According to ML-r2SCAN+rVV10, amorphous Al31C42H10Ti17 at 2.603 g/cm³ (remark: a learned potential made the glass) has an energy of formation from the elements of -0.1 eV per atom.
At the ML-DFT-r2SCAN level, amorphous W83C17 (remark: a learned potential made the glass) shows an energy of formation from the elements of 0.3 eV per atom.
According to ML-r2SCAN+rVV10, C₄₆Co₄₈O₆ glass (2.315 g/cc) (remark: a learned potential made the glass) has an energy of formation from the elements of 0.3 eV per atom.
According to ML-r2SCAN+rVV10, B₀.₅₅Si₀.₂H₀.₁₈N₀.₀₇ glass (1.614 g/cc) (remark: a learned potential made the glass) has an energy of formation from the elements of 0.1 eV per atom.
According to ML-r2SCAN+rVV10, Al₀.₆₅Y₀.₂₂Hf₀.₁₃OxNy glass (N/(N+O) = 0.4) (remark: a learned potential made the glass) has an energy of formation from the elements of -2.6 eV per atom.
At the ML-r2SCAN+rVV10 level, amorphous La89Hf8Zr3 oxide (remark: a learned potential made the glass) shows an energy of formation from the elements of -3.7 eV per atom.
According to ML-r2SCAN+rVV10, Bi₀.₃₄Ba₀.₃₁P₀.₂₁La₀.₁₄O₁.₅₅₅ glass (remark: a learned potential made the glass) has an energy of formation from the elements of -2.6 eV per atom.
According to ML-DFT-r2SCAN, glassy Fe₃₄Ga₂₆Ni₄₀ (remark: a learned potential made the glass) has an energy of formation from the elements of -0.1 eV per atom.